Output of a DFT surrogate:

[ML-r2SCAN with HSE06 band edges] CoAcF₆ (R3̄), fluorine interstitial (remark: further charges may be stable): acceptor level (0/-) above E_v = 2.17 eV
[ML-DFT-HSE06] CsCd₄P₃ (P4/mmm), phosphorus vacancy (remark: further charges may be stable): acceptor level (0/-) above E_v = 1.06 eV